At the ML-DFT (PBEsol) level, Bi5Se7 in C2/m shows a shear elastic modulus of 11 GPa.
At the ML-r2SCAN meta-GGA level, Mo2PtN3 in P-6m2 shows a shear elastic modulus of 164 GPa.
According to ML-r2SCAN meta-GGA, Rb3EuV2O8 in P-3m1 has a shear elastic modulus of 23 GPa.
According to ML-r2SCAN+rVV10, Sn4Pa8SbAs7 in I-4 has a shear elastic modulus of 51 GPa.
According to ML-r2SCAN meta-GGA, Ir2BaO5 in Immm has a shear elastic modulus of 63 GPa.
At the ML-r2SCAN meta-GGA level, AcSnN2 in Cmce shows a shear elastic modulus of 35 GPa.
At the ML-r2SCAN+U level, Fe(NO3)2 in P21/c shows a shear elastic modulus of 17 GPa.
According to ML-r2SCAN+rVV10, Cd3Se2S in P3m1 has a shear elastic modulus of 15 GPa.
According to ML-r2SCAN meta-GGA, Hf2Nd3Ac3N2 in Pm-3m has a shear elastic modulus of 40 GPa.
According to ML-r2SCAN meta-GGA, Pb6Mn5Ba4O20 in P1 has a shear elastic modulus of 36 GPa.
According to ML-r2SCAN meta-GGA, RuMgAu2C in P4/mmm has a shear elastic modulus of 65 GPa.
At the ML-r2SCAN meta-GGA level, Zr6MnAg in I4/mmm shows a shear elastic modulus of 37 GPa.
At the ML-r2SCAN meta-GGA level, Hf36ZnGe18Ta17 in P-3m1 shows a shear elastic modulus of 76 GPa.
At the ML-r2SCAN meta-GGA level, joséite-B (Bi4Te2S) shows a shear elastic modulus of 15 GPa.
According to ML-r2SCAN meta-GGA, Sc4Y4Sb2Te3Se3 in I4mm has a shear elastic modulus of 40 GPa.
At the ML-r2SCAN meta-GGA level, Au5IrNb2TaCa3 in P4_2/mmc shows a shear elastic modulus of 38 GPa.